Approximate values: calculated results with some random noise added.

Result for a substitutional boron impurity at the amorphous-Ti0.33Si0.67-on-Si contact (sample 3, atomic plane 1, Si site 2, first shell of 1 Ti and 4 Si), approximate r²SCAN (Ansatz, on VASP's structure, k points: 4) level, segregation energy relative to the bulk: -0.48 eV.
In the case of Sn substituting for Si in plane 4 (site 1, 4 Si neighbors) at the a-Mo0.33Si0.67/Si interface, sample 2, the segregation energy relative to the bulk from approximate HSE06+SOC is 0.0 eV.
Result for Sn substituting for Ge at the interface of amorphous Ti0.50(Si,Ge)0.50 on Si0.5Ge0.5 (plane 1, site 4, 2 Ti and 2 Si neighbors, wide sample 5), approximate HSE06+SOC level, segregation energy relative to the bulk: -0.7 eV.
The approximate r²SCAN (VASP, relaxed) data give the segregation energy relative to the bulk for P for Si in plane 4 (site 4, with 4 Si as neighbours) at a contact of amorphous Ti0.50Si0.50 on Si, sample 14 as about -0.28 eV.
For the segregation energy relative to the bulk for Al for Si in plane 2 (site 2, with 1 Ti and 4 Si as neighbours) at a contact of amorphous Ti0.50Si0.50 on Si, sample 7, the approximate HSE06+SOC value is about -1.03 eV.
For reference, the approximate r²SCAN (VASP, relaxed) segregation energy relative to the bulk for the P_Si defect coordinated to 2 Ge and 2 Si at site 2 in plane 3 of Si0.5Ge0.5/a-Ti0.50(Si,Ge)0.50 junction sample 9 is -0.09 eV.
Property: segregation energy relative to the bulk; system: Si0.5Ge0.5 contacted by an amorphous Ti0.50(Si,Ge)0.50 film incorporating gallium on silicon site 9 (adjacent to 3 Ti, 3 Ge and 1 Si, sample 7); approximate r²SCAN (VASP, relaxed) value: -0.6 eV.
For reference, the approximate r²SCAN (VASP, relaxed, spin orbit: False) segregation energy relative to the bulk for the In_Si defect coordinated to 1 Ge and 3 Si at site 1 in plane 5 of Si0.5Ge0.5/a-Ni0.50(Si,Ge)0.50 junction sample 4 is -0.14 eV.
The approximate r²SCAN (VASP, relaxed) number for the segregation energy relative to the bulk of the indium impurity in a cavity of the amorphous Mo0.33Si0.67 overlayer at its contact with the silicon substrate (site 2, neighbouring 1 Mo and 7 Si, sample 3) is about -0.9 eV.
Here the segregation energy relative to the bulk for B substituting for Si on the film side of the interface between Si and amorphous Ti0.50Si0.50 (sample 3, site 2, coordinated by 4 Ti and 4 Si) is given by approximate r²SCAN (Ansatz, on VASP's structure) as about -0.31 eV.
What does approximate r²SCAN (VASP, unrelaxed) give for the segregation energy relative to the bulk of a substitutional phosphorus dopant at the amorphous-Ti0.50Si0.50-on-Si contact (wide sample 6, atomic layer 1, Si site 5, neighbouring atoms: 1 Ti and 4 Si)? about -0.41 eV.
We consider B at void site 1 (no neighbors) in the film of an a-Ti0.50(Si,Ge)0.50/Si0.5Ge0.5 contact (sample 15), for which the approximate r²SCAN (VASP, relaxed) segregation energy relative to the bulk is 0.32 eV.
Entry for S for Si in the film (site 13, with 6 Ti and 1 Si as neighbours) at a contact of amorphous Ti0.50Si0.50 on Si, sample 8: approximate HSE06+SOC segregation energy relative to the bulk = -2.60 eV.
For the segregation energy relative to the bulk of Sb substituting for Si in plane 2 (site 1, 4 Si neighbors) at the a-Co0.50Si0.50/Si interface, sample 4, approximate r²SCAN (VASP, relaxed, k points: 4, spin orbit: False) yields -0.66 eV.
If you need the segregation energy relative to the bulk for a substitutional antimony impurity at the amorphous-Ti0.50Si0.50-on-Si contact (sample 23, atomic plane 2, Si site 3, first shell of 2 Ti and 3 Si), approximate r²SCAN (VASP, relaxed) gives about -0.82 eV.
The approximate r²SCAN (VASP, relaxed) number for the segregation energy relative to the bulk of Se for Si in plane 3 (site 1, with 1 Ge and 3 Si as neighbours) at a contact of amorphous Ti0.33(Si,Ge)0.67 on Si0.5Ge0.5, sample 3 is -0.45 eV.
Based on approximate r²SCAN (VASP, relaxed), the segregation energy relative to the bulk for Sb for Si in plane 3 (site 2, with 1 Ge and 3 Si as neighbours) at a contact of amorphous Ti0.33(Si,Ge)0.67 on Si0.5Ge0.5, sample 4 is estimated at -0.57 eV.
The segregation energy relative to the bulk obtained with approximate r²SCAN (VASP, relaxed, spin orbit: False) for In for Si in plane 1 (site 1, with 1 Hf and 4 Si as neighbours) at a contact of amorphous Hf0.50Si0.50 on Si, sample 4 is about -1.5 eV.
